ML estimates for materials that may not exist.

When cubic Pr3Tl (space group Pm-3m) is calculated with ML-r²SCAN, the resistivity ρ at 300 K is 90 micro-ohm cm.
When hexagonal SrRh2Al (space group P63/mmc) is calculated with ML-r²SCAN, the resistivity ρ at 300 K is 21 micro-ohm cm.